Output of a DFT surrogate for materials that may not exist

trigonal GeO2(10-10) deposited on PdCoO2(01-12); ML-r2SCAN+rVV10 (remark: this method failed a lab check); interfacial work of separation: 2.17 J/m^2
Ca3Sc2O6 in I4/mmm, Ca migration by the interstitial mechanism, charge: 2, path: the easiest; ML-r2SCAN on a learned potential's paths; migration energy barrier: 0.61 eV
LuMoO4 in P2/c; ML-r2SCANh; low-frequency dielectric constant: 18.8
BaKO7Si2Y in P2_1/c, point defect Na_{Ba}, at the chemical potential limit most favorable to the defect; ML-r2SCAN with HSE06 band edges (remark: further charges may be stable); formation energy with the Fermi level at midgap: -0.46 eV
SiSnTi(351) in Fdd2; ML-DFT-r2SCAN; surface formation energy: 1.29 J/m^2
Cu6Sn5(001) contact on Na3OCl(100), coincidence cell 2; ML-r2SCAN+rVV10 with HSE06 band edges (remark: this method failed a lab check); barrier height ΦBn: 0.71 eV
P41212 TeO2(100) on P63cm YInO3(11-20); ML-r2SCAN+rVV10 (remark: this method failed a lab check); interfacial work of separation: 0.99 J/m^2
AlCu2GaS4 in I-4; ML-r2SCAN and r2SCAN+rVV10; low-frequency dielectric constant: 8.6
Mo4SbSe4Te4 in F-43m; ML-r2SCAN and PBEsol+U; low-frequency dielectric constant: 16.4
NiSSb(100) in P2_13; ML-RPBE; WF: 4.58 eV
NbAg2HWO7 in Cmm2; ML-DFT-HSE06; high-frequency dielectric constant ε∞: 4.53
Mg2P2Zn in P3m1; ML-DFT-r2SCAN; isotope-pure κph at T = 300 K, averaged over directions (BTE, r2SCAN): 2.27 W/m-K